Machine-learning estimates for real and hypothetical materials (not calculations)

trigonal NaAl2GeAs (P3m1, #156) (temperature: 300) was studied in ML-r2SCAN+rVV10, where its directionally averaged lattice thermal conductivity κ_l at 300 K for a monoisotopic composition (Peierls–Boltzmann equation, r2SCAN) equals 5.8 W/(m K).
orthorhombic ordered Cd0.75Zn0.25O (Pmn2_1, #31) (at 300 K) was studied in ML-r2SCAN, where its isotopically pure lattice thermal conductivity equals 7.1 W/(m K).
triclinic SrTl4SeO6 (P1, #1) (at 300 K) was studied in ML-r2SCAN, where its isotopically pure lattice thermal conductivity equals 0.61 W/(m K).
Within ML-r2SCAN+rVV10, LiAlTe2 (I-42d) is found to have a directionally averaged lattice thermal conductivity κ_l at 300 K for a monoisotopic composition (Peierls–Boltzmann equation, r2SCAN) of 7.1 W/(m K).
monoclinic Zn15Se6S5O4 (Cc, #9) was studied in ML-r2SCAN, where its directionally averaged lattice thermal conductivity κ_l at 300 K for a monoisotopic composition (Peierls–Boltzmann equation, r2SCAN) equals 7.7 W/(m K).
monoclinic Sr3CrN4 (P2, #3) (at 300 K) was studied in ML-r2SCAN, where its isotopically pure lattice thermal conductivity equals 2.10 W/(m K).
InGa11S17 (R-3) (at 300 K) was studied in ML-r2SCAN, where its isotopically pure lattice thermal conductivity equals 0.91 W/(m K).
monoclinic TaNbBr6O2 (P2_1/c, #14) (at 300 K) was studied in ML-r2SCAN+rVV10, where its isotopically pure lattice thermal conductivity equals 1.24 W/(m K).
Within ML-r2SCAN, hexagonal Ba6GaN5 (P6_3/mcm, #193) (at 300 K) is found to have an isotopically pure lattice thermal conductivity of 1.36 W/(m K).
Zr2TiO6 (P-1) (at 300 K) was studied in ML-r2SCAN+U, where its isotopically pure lattice thermal conductivity equals 5.4 W/(m K).
trigonal RbK3(SeO3)2 (P-3, #147) (at 300 K) was studied in ML-r2SCAN, where its isotopically pure lattice thermal conductivity equals 0.79 W/(m K).
Within ML-r2SCAN+rVV10, Li2SnSe3 (Cc) is found to have a directionally averaged lattice thermal conductivity κ_l at 300 K for a monoisotopic composition (Peierls–Boltzmann equation, r2SCAN) of 3.18 W/(m K).